Surrogate-model predictions

We ran ML-r2SCAN+rVV10 on γ-Ni(111) grown on orthorhombic Ag₂BaSnSe₄(010) (remark: this method failed a lab check: work of separation) and found that its W_sep is 1.73 J/m2.

When cubic TaC(100) grown on cubic ScN(100) is calculated with ML-r2SCAN+rVV10 (remark: this method failed a lab check: work of separation), the W_sep is 3.55 J/m2.